Read every value below as a machine-learned estimate of what the stated method would give, not as a calculation or measurement. Some random noise has been added.

[estimated HSE06] The complex binding energy (neutral pair from neutral constituents, positive means attraction) for the complex formed by interstitial O and Be-site Nb in bromellite (beryllium monoxide) is about 5.5 eV.
The estimated HSE06 functional places the binding energy (positive if they attract) (between neutral defects) for Se on Si's site next to interstitial Mn in diamond cubic Si (Fd-3m) at about 0.73 eV.
Question: For the Zr interstitial at the buried interface of triiron silicide-covered SiGe(110) (remark: an idealized interface), what is the bulk-to-interface transfer energy (dopant energy at the best interface site minus that in the semiconductor) in estimated r²SCAN? Answer: about -2.7 eV.
Note on titanium monosilicide on SiGe(001) with a single Mg atom replacing Si at the interface (remark: an idealized interface): solute segregation energy (energy with the dopant at its preferred interface site less that with it in the semiconductor) with estimated r²SCAN is -1.99 eV.
Estimated HSE06 complex binding energy for neutral defects (energy released on pairing) for the Mn_{Ge}-Ru_{Si} complex in zinc-blende Si0.5Ge0.5 (F-43m, ordered alloy): 1.35 eV.
Using estimated r²SCAN, we find that the interfacial dopant segregation energy for the Li interstitial at the junction of HfNi2Si2 and silicon(001) (remark: an idealized interface) is about -1.1 eV.
Next is the Cr–Cr complex (Cr_{i}–Cr_{Sr}) in antiferrodistortive SrTiO3, where estimated HSE06 puts the E_b for neutral defects (positive = bound) at 4.6 eV.
Modelling Re-terminated rhenium diboride (0001) coated with antimony(0001), with Ti at 12.9 atoms per nm² at the boundary (remark: not checked against measurements) with estimated r²SCAN, one finds that the relaxed separation work (lower of the values for leaving the impurity on the film or on the substrate) is 2.46 J/m2.
For a complex of an As vacancy and a Li interstitial in cubic boron arsenide, the E_bind (energy released on pairing) for neutral defects at the estimated HSE06 level of theory is about 2.43 eV.
For the binding energy (cost of moving the two defects far apart, all species neutral) of molybdenum diselenide monolayer with Sb on the Se sublattice sitting right next to an adsorbed Nb atom, estimated HSE06 yields 1.3 eV.
